{"formula": "BaLaPd2O4", "sg": "P4/mmm, no. 123", "case": "(101) surface", "xc": "ML-r2SCAN", "work function [eV]": 3.17}
{"formula": "a-Ta0.64Pb0.36O1.96", "xc": "ML-r2SCAN with HSE06's shift", "remark": "a learned potential made the glass; this method failed a lab check", "predicted Tauc gap [eV]": 4.16}
{"formula": "Ra2ZrO3", "sg": "Immm", "case": "neutral O vacancy, O-rich", "xc": "ML-r2SCAN", "formation energy [eV]": 6.55}
{"formula": "a-Zn0.64In0.23Ga0.13Ox", "xc": "ML-r2SCAN+rVV10", "remark": "a learned potential made the glass", "density [g/cm³]": 5.88}
{"formula": "Cu2Cr3S5", "sg": "P6/mmm, no. 191", "case": "(10-10) surface", "xc": "ML-r2SCAN", "work function [eV]": 5.28}
{"formula": "Cs3Mo2F9", "sg": "P6_3/mmc, no. 194", "case": "temp. 300 K", "xc": "ML-r2SCAN+U+rVV10", "isotopically pure lattice thermal conductivity [W/(m K)]": 0.77}
{"formula": "MgZn2BeO4", "sg": "Pc", "xc": "ML-r2SCAN", "shear modulus [GPa]": 63}
{"formula": "a-Si0.61B0.27Zn0.12O1.75", "xc": "ML-r2SCAN+rVV10", "remark": "a learned potential made the glass", "density [g/cm³]": 2.37}